Surrogate-model predictions

At the surrogate r²SCAN+rVV10 level, the ilmenite-type CaSnO<sub>3</sub>(10-14)/CaP(10-10) interface shows an ideal work of separation (W<sub>sep</sub>) of 1.29 J m-2.
At the surrogate r²SCAN+rVV10 level, the LaTe(100)/TbMg(111) interface shows an ideal work of separation (W<sub>sep</sub>) of 1.17 J m-2.